Cl2 Gd1 O2 Y1 (P4mm, tetragonal), carriers: electrons by ML-HSE06 without spin-orbit coupling, over all directions -> electron effective mass 3.3 m0
C (P6_3/mmc, hexagonal), dilute Pd impurity by ML-r²SCAN+rVV10 -> enthalpy of dissolution of the solute from its elemental form 6.15 eV